ML-r²SCAN+rVV10 predicts that monolayer tungsten diselenide on a titanium diselenide electrode has an unrelaxed work of separation W_sep of 0.29 J m⁻².